# ML estimates for known or invented materials (not calculations)

Formula  Symmetry  Functional  Remark  Result
amorphous Ga33Ge10Te57  -  ML-r2SCAN+rVV10  a learned potential made the glass  mass density ρm 5.35 g/cc
HfLaO6Ta  P312, trigonal  ML-r2SCANh  without LO-TO splitting  highest Γ-point phonon frequency 745 cm-1